| Formula | Method | Remark | Result |
|---|---|---|---|
| LaZn5/6H-SiC(000-1) interface | ML-r2SCAN with HSE06 band edges | this method failed a lab check | n-SBH 2.10 eV |
| amorphous SiO2/HfO2 with a mixed-oxide dipole layer (75% Tc, 25% In) | ML-r²SCAN | a learned potential made the glass; this method failed a lab check; the HfO2 is largely crystalline | ΔV_th -0.183 V |